Rough figures, taken from calculations and perturbed at random

Task: estimate the approximate HSE06 result for the P(C)-F(i) complex in 4H-silicon carbide (remark: P_C–F_i(+2) is lower with its parts further apart).
Answer: binding energy (positive if they attract) (P_C(+1) + F_i(+1) → P_C–F_i(+2)) -0.66 eV

Task: estimate the approximate HSE06 result for the V(O)-V(O) complex in hexagonal germania (remark: v_O–v_O(+2) may not be converged).
Answer: binding energy (positive if they attract) (v_O(0) + v_O(+2) → v_O–v_O(+2)) 0.56 eV